A fitted model's guesses for possibly hypothetical materials.

At the ML-r2SCAN meta-GGA level, Pt8Zn (space group No. 220) shows a ΘD of 257 K. At the ML-r2SCAN meta-GGA level, Na3Be2MnP3 (space group No. 63) shows an average volume per atom of 17.7 A^3/atom.